Task: estimate the ML-r²SCAN result for the W host with Cl solute at T = 400 K.
Answer: grain-boundary segregation free energy ΔG$_{seg}$ -2.81 eV

Q: What does ML-r²SCAN give for the Ni host with Se solute at T = 400 K?
A: The grain-boundary segregation free energy ΔG$_{seg}$ is -0.95 eV.

Q: What does ML-r²SCAN give for the Ni host with P solute at T = 750 K?
A: The grain-boundary segregation free energy ΔG$_{seg}$ is -1.02 eV.

Task: estimate the ML-r²SCAN result for the Cu host with Au solute at T = 400 K.
Answer: grain-boundary segregation free energy ΔG$_{seg}$ -0.34 eV

Task: estimate the ML-r²SCAN result for the Pd host with N solute at T = 500 K.
Answer: grain-boundary segregation free energy ΔG$_{seg}$ -0.39 eV

Q: What does ML-r²SCAN give for the Mo host with N solute at T = 600 K?
A: The grain-boundary segregation free energy ΔG$_{seg}$ is -2.15 eV.

Task: estimate the ML-r²SCAN result for the Cu host with F solute at T = 850 K.
Answer: grain-boundary segregation free energy ΔG$_{seg}$ -0.90 eV

Task: estimate the ML-r²SCAN result for the Ni host with Ir solute at T = 700 K.
Answer: grain-boundary segregation free energy ΔG$_{seg}$ -0.21 eV

Task: estimate the ML-r²SCAN result for Al in Ta at 600 K.
Answer: grain-boundary segregation free energy ΔG$_{seg}$ -0.62 eV

Task: estimate the ML-r²SCAN result for the Ni host with I solute at T = 450 K.
Answer: grain-boundary segregation free energy ΔG$_{seg}$ -1.35 eV

Task: estimate the ML-r²SCAN result for the Ag host with Sb solute at T = 650 K.
Answer: grain-boundary segregation free energy ΔG$_{seg}$ -0.16 eV

Q: What does ML-r²SCAN give for the Rh host with Sn solute at T = 700 K?
A: The grain-boundary segregation free energy ΔG$_{seg}$ is -0.53 eV.

Q: What does ML-r²SCAN give for P in hcp Co at 600 K?
A: The grain-boundary segregation free energy ΔG$_{seg}$ is -0.79 eV.

Q: What does ML-r²SCAN give for the W host with O solute at T = 600 K?
A: The grain-boundary segregation free energy ΔG$_{seg}$ is -3.16 eV.

Task: estimate the ML-r²SCAN result for the Ru host with I solute at T = 750 K.
Answer: grain-boundary segregation free energy ΔG$_{seg}$ -1.42 eV

Q: What does ML-r²SCAN give for the Pt host with V solute at T = 500 K?
A: The grain-boundary segregation free energy ΔG$_{seg}$ is -0.01 eV.

Task: estimate the ML-r²SCAN result for the Ru host with Pd solute at T = 500 K.
Answer: grain-boundary segregation free energy ΔG$_{seg}$ -0.39 eV

Q: What does ML-r²SCAN give for the Pt host with K solute at T = 600 K?
A: The grain-boundary segregation free energy ΔG$_{seg}$ is -1.30 eV.

Q: What does ML-r²SCAN give for the Mo host with Cr solute at T = 450 K?
A: The grain-boundary segregation free energy ΔG$_{seg}$ is -0.44 eV.

Task: estimate the ML-r²SCAN result for the Ru host with Ir solute at T = 800 K.
Answer: grain-boundary segregation free energy ΔG$_{seg}$ -0.15 eV

Task: estimate the ML-r²SCAN result for the Pt host with Cd solute at T = 400 K.
Answer: grain-boundary segregation free energy ΔG$_{seg}$ -0.23 eV

Task: estimate the ML-r²SCAN result for Cd solute in hcp Co at 550 K.
Answer: grain-boundary segregation free energy ΔG$_{seg}$ -0.59 eV

Task: estimate the ML-r²SCAN result for the Pt host with Zn solute at T = 800 K.
Answer: grain-boundary segregation free energy ΔG$_{seg}$ 0.02 eV

Task: estimate the ML-r²SCAN result for the Cu host with Sn solute at T = 400 K.
Answer: grain-boundary segregation free energy ΔG$_{seg}$ -0.63 eV

Q: What does ML-r²SCAN give for the Al host with S solute at T = 450 K?
A: The grain-boundary segregation free energy ΔG$_{seg}$ is -1.09 eV.

Task: estimate the ML-r²SCAN result for the Ni host with O solute at T = 900 K.
Answer: grain-boundary segregation free energy ΔG$_{seg}$ -1.26 eV

Task: estimate the ML-r²SCAN result for the Cu host with Hf solute at T = 500 K.
Answer: grain-boundary segregation free energy ΔG$_{seg}$ -0.86 eV

Q: What does ML-r²SCAN give for the W host with Ga solute at T = 550 K?
A: The grain-boundary segregation free energy ΔG$_{seg}$ is -1.01 eV.

Task: estimate the ML-r²SCAN result for the Mo host with Os solute at T = 650 K.
Answer: grain-boundary segregation free energy ΔG$_{seg}$ -0.89 eV

Task: estimate the ML-r²SCAN result for the Ti host with Y solute at T = 400 K.
Answer: grain-boundary segregation free energy ΔG$_{seg}$ -0.29 eV

Task: estimate the ML-r²SCAN result for the Ir host with B solute at T = 400 K.
Answer: grain-boundary segregation free energy ΔG$_{seg}$ -1.69 eV

Task: estimate the ML-r²SCAN result for the Pd host with C solute at T = 700 K.
Answer: grain-boundary segregation free energy ΔG$_{seg}$ -0.23 eV